ML-r2SCAN+rVV10 predicts that Na3Tl2InI6 [C2/m] has a formation energy of -1.02 eV atom⁻¹.

ML-r²SCAN gives RbBSeN [I212121] a formation energy of -0.93 eV atom⁻¹.

ML-rev-vdW-DF2 predicts that H1 O3 P1 Tl1 [P2₁/c] has a formation energy of -1.63 eV atom⁻¹.

ML-r²SCAN predicts that Mn1 Mo7 S16 [Amm2] has a formation energy of -0.89 eV atom⁻¹.

ML-r2SCAN+U predicts that Cr1 F6 Zn2 [P2₁/c] has a formation energy of -2.62 eV atom⁻¹.

ML-r2SCAN+U+rVV10 gives Ca1 O6 Sc1 Sn1 [Cc] a formation energy of -2.38 eV atom⁻¹.

ML-r²SCAN predicts that La1 Mg1 Zn5 [Pnma] has a formation energy of -0.30 eV atom⁻¹.

ML-r²SCAN gives O2 P1 Sn2 Ta1 [P-6m2] a formation energy of -1.24 eV atom⁻¹.

ML-r²SCAN predicts that Cr1 Ga4 Ge1 [Pnnm] has a formation energy of 0.04 eV atom⁻¹.

ML-r²SCAN predicts that Ca3 Cd2 F10 [Pnma] has a formation energy of -3.50 eV atom⁻¹.

ML-r2SCAN+rVV10 predicts that zinc iodide [P3m1] has a formation energy of -0.62 eV atom⁻¹.

ML-r²SCAN gives LaY4NiC8 [Cmcm] a formation energy of -0.40 eV atom⁻¹.

ML-r²SCAN gives Ca4Ti3MnN8 [P-1] a formation energy of -1.44 eV atom⁻¹.

ML-r²SCAN predicts that Cu5 In3 Pt4 Re1 Sc6 [I4/mmm] has a formation energy of -0.67 eV atom⁻¹.

ML-r²SCAN predicts that Co1 Li1 Pt2 [P4/mmm] has a formation energy of -0.35 eV atom⁻¹.

ML-r²SCAN gives As6 Gd3 Y2 [C2/m] a formation energy of -1.49 eV atom⁻¹.

ML-r²SCAN predicts that Au4 Ga2 Os3 [C2/m] has a formation energy of 0.09 eV atom⁻¹.

ML-HSE06+D3 predicts that Bi1 Br1 O2 Zn1 [Pnma] has a formation energy of -1.25 eV atom⁻¹.

ML-rev-vdW-DF2 gives La1 S1 Sc1 Se2 [Pnma] a formation energy of -2.06 eV atom⁻¹.

ML-r2SCAN+rVV10 predicts that Ga1 In1 S1 [P4/nmm] has a formation energy of -0.36 eV atom⁻¹.

ML-r²SCAN gives Nb1 Ni1 Ti2 [P4/mmm] a formation energy of -0.16 eV atom⁻¹.

ML-r2SCAN+rVV10 predicts that Mg2AuGaSe2N2 [Cm] has a formation energy of -0.68 eV atom⁻¹.

ML-r2SCAN+rVV10 predicts that Br6 Cs1 La1 Rb2 [P2₁/c] has a formation energy of -2.12 eV atom⁻¹.

ML-r²SCAN gives Cs2 Li2 O4 Ru1 [C2/m] a formation energy of -1.61 eV atom⁻¹.